Estimates for ideal, clean interfaces

Task: estimate the ML-estimated r²SCAN+rVV10 result for a CuRhO2 (01-12) (R-3m)/ZnCl2 (010) (Pna21) stack.
Answer: work of separation per unit area 0.98 J m-2

Q: What does ML-estimated r²SCAN+rVV10 give for a Ca3WO6 (10-1) (P21/c)/RbDyO2 (10-14) (R-3m) stack?
A: The work of separation per unit area is 1.12 J m-2.

Task: estimate the ML-estimated r²SCAN+rVV10 result for a PtTe (0001) (R-3m)/YbHg (111) (Pm-3m) stack.
Answer: work of separation per unit area 1.59 J m-2

Task: estimate the ML-estimated r²SCAN+rVV10 result for a Zr5Te6 (11-20) (P-3m1)/HfTe2 (0001) (P-3m1) stack.
Answer: work of separation per unit area 0.61 J m-2

Task: estimate the ML-estimated r²SCAN+rVV10 result for a Cu2SnTe3 (010) (Imm2)/PtAs2 (100) (Pa-3) stack (remark: this method failed a lab check: work of separation).
Answer: work of separation per unit area 0.92 J m-2

Q: What does ML-estimated r²SCAN+rVV10 give for a Nb5Te4 (110) (I4/m)/NaCl (100) (Fm-3m) stack (remark: this method failed a lab check: work of separation)?
A: The work of separation per unit area is 0.19 J m-2.

Q: What does ML-estimated r²SCAN+rVV10 give for a TaNi2 (001) (I4/mmm)/TmTl (110) (Pm-3m) stack?
A: The work of separation per unit area is 3.29 J m-2.

Q: What does ML-estimated r²SCAN+rVV10 give for a CaSnF6 (11-20) (R-3)/CaO (100) (Fm-3m) stack?
A: The work of separation per unit area is 0.61 J m-2.

Task: estimate the ML-estimated r²SCAN+rVV10 result for a Mo5Si3 (101) (I4/mcm)/W5Si3 (101) (I4/mcm) stack.
Answer: work of separation per unit area 6.06 J m-2

Q: What does ML-estimated r²SCAN+rVV10 give for Im-3m Mo(110) on Pnma CsPbBr3(010) (remark: this method failed a lab check: work of separation)?
A: The work of separation per unit area is 1.45 J m-2.

Task: estimate the ML-estimated r²SCAN+rVV10 result for a ZrRu (111) (Pm-3m)/Ca (100) (Fm-3m) stack.
Answer: work of separation per unit area 2.68 J m-2

Q: What does ML-estimated r²SCAN+rVV10 give for a TiSi2 (111) (Fddd)/CrSBr (001) (Pmmn) stack (remark: this method failed a lab check: work of separation)?
A: The work of separation per unit area is 0.27 J m-2.

Task: estimate the ML-estimated r²SCAN+rVV10 result for a HfRu (110) (Pm-3m)/ZnO (11-20) (P63mc) stack (remark: this method failed a lab check: work of separation).
Answer: work of separation per unit area 2.82 J m-2

Q: What does ML-estimated r²SCAN+rVV10 give for a NaInSe2 (11-20) (R-3m)/Ca3WO6 (10-1) (P21/c) stack?
A: The work of separation per unit area is 1.1 J m-2.

Q: What does ML-estimated r²SCAN+rVV10 give for Pm-3m ScAl3(100) on Cmce Ga(111)?
A: The work of separation per unit area is 2.01 J m-2.

Q: What does ML-estimated r²SCAN+rVV10 give for P42/nmc HfO2(001) on F-43m GaP(100)?
A: The work of separation per unit area is 0.53 J m-2.

Q: What does ML-estimated r²SCAN+rVV10 give for P213 PdGa(111) on P-3m1 Nd2O2S(0001) (remark: this method failed a lab check: work of separation)?
A: The work of separation per unit area is 1.34 J m-2.

Q: What does ML-estimated r²SCAN+rVV10 give for a LaCuO3 (01-12) (R-3c)/HgF2 (100) (Fm-3m) stack (remark: this method failed a lab check: work of separation)?
A: The work of separation per unit area is 2.22 J m-2.

Q: What does ML-estimated r²SCAN+rVV10 give for a Ti3AlN (100) (Pm-3m)/MgAg (100) (Pm-3m) stack?
A: The work of separation per unit area is 2.24 J m-2.

Q: What does ML-estimated r²SCAN+rVV10 give for an YH2 (111) (Fm-3m)/PdHg (110) (P4/mmm) stack?
A: The work of separation per unit area is 1.83 J m-2.

Q: What does ML-estimated r²SCAN+rVV10 give for an Ag (100) (Fm-3m)/RbTmS2 (0001) (R-3m) stack (remark: this method failed a lab check: work of separation)?
A: The work of separation per unit area is 0.3 J m-2.

Q: What does ML-estimated r²SCAN+rVV10 give for an AgIn5Se8 (001) (P-42m)/Ba2CaWO6 (110) (I4/m) stack?
A: The work of separation per unit area is 0.66 J m-2.

Task: estimate the ML-estimated r²SCAN+rVV10 result for a TiRu (110) (Pm-3m)/Nb3Se4 (10-10) (P63/m) stack.
Answer: work of separation per unit area 2.04 J m-2

Task: estimate the ML-estimated r²SCAN+rVV10 result for an Au (110) (Fm-3m)/Pt2Ge (10-11) (P-62m) stack.
Answer: work of separation per unit area 2.46 J m-2

Q: What does ML-estimated r²SCAN+rVV10 give for a TbAsO4 (100) (I41/amd)/KNdS2 (0001) (R-3m) stack?
A: The work of separation per unit area is 0.37 J m-2.

Q: What does ML-estimated r²SCAN+rVV10 give for a CuAu3 (110) (Pm-3m)/BiFeO3 (11-20) (R3c) stack (remark: this method failed a lab check: work of separation)?
A: The work of separation per unit area is 1.51 J m-2.

Q: What does ML-estimated r²SCAN+rVV10 give for a Li2Se (110) (Fm-3m)/TmNiSb (110) (F-43m) stack?
A: The work of separation per unit area is 1.35 J m-2.

Q: What does ML-estimated r²SCAN+rVV10 give for Ta-terminated Ta2B (001) (CuAl2 structure) covered by Mg (0001) (remark: this method has passed no lab check, and failed one on pairs that react)?
A: The interface separation energy is 2.44 J m-2.

Task: estimate the ML-estimated r²SCAN+rVV10 result for an AlB2 (0001) (P6/mmm)/ThRh3 (111) (Pm-3m) stack.
Answer: work of separation per unit area 4.69 J m-2

Q: What does ML-estimated r²SCAN+rVV10 give for a TiN (100) (Fm-3m)/LiRhO2 (10-14) (R-3m) stack (remark: this method failed a lab check: work of separation)?
A: The work of separation per unit area is 3.17 J m-2.

Q: What does ML-estimated r²SCAN+rVV10 give for P6222 NbSi2(10-11) on Pnma SnSe(100) (remark: this method failed a lab check: work of separation)?
A: The work of separation per unit area is 1.2 J m-2.

Q: What does ML-estimated r²SCAN+rVV10 give for a ZrO2 (100) (P42/nmc)/InSe (0001) (R3m) stack?
A: The work of separation per unit area is 0.48 J m-2.